Estimates, from a fitted model

Columns: ML-estimated refractive index; ML-estimated static dielectric constant
Sr<sub>2</sub>Sc<sub>0.75</sub>Ga<sub>0.25</sub>FeO<sub>5</sub> = 2.08 17
LuGaO3 (Pbcm) = 1.95 12
Ge0.02InNaO6Si1.98 (C2/c) = 1.68 7.5
ReCsS<sub>4</sub> = 2.29 7.1
YbFeSi2O7 = 1.84 11
Nd(NO<sub>3</sub>)(SeO<sub>4</sub>)·3H<sub>2</sub>O = 1.60 6.8
PdK<sub>2</sub>I<sub>6</sub> = 2.37 9
Ge<sub>2</sub>CCl<sub>2</sub>O<sub>3</sub> = 1.64 5.4
Al<sub>0.72</sub>In<sub>0.28</sub>N = 2.21 10
K<sub>2</sub>CuBr<sub>4</sub>H<sub>4</sub>O<sub>2</sub> = 1.72 5.6
AgYS2 = 2.52 14
SmFO (P4/nmm) = 1.85 13
BaNa2S2O8 = 1.58 9
ZnN<sub>2</sub>H<sub>6</sub>I<sub>2</sub> = 1.78 5.8
MgInBS4 = 2.29 10
Ba<sub>0.32</sub>Sr<sub>0.33</sub>Ca<sub>0.0875</sub>Cd<sub>0.2625</sub>F<sub>2</sub> = 1.49 10
Cs<sub>0.4</sub>Na<sub>0.6</sub>IO<sub>4</sub> = 1.63 6.6
S<sub>2</sub>P<sub>2</sub>PbO<sub>12</sub> = 1.71 15
Mn<sub>2</sub>CuTe<sub>0.25</sub>S<sub>0.75</sub>O<sub>6</sub> = 1.90 10
FeScEuLa<sub>3</sub>O<sub>9</sub> = 2.21 29
B2Se3 = 2.49 6.3
AsF<sub>3</sub> = 1.47 8
MnS<sub>3</sub>F = 2.36 10
Zr3La0.52Lu3.48O12 = 2.06 26